Surrogate-model predictions

- monoclinic hafnium dioxide, barium–strontium complex (BaHf–SrHf): ML-predicted HSE06 pairing energy for EF at the CBM (isolated defects minus complex) -0.38 eV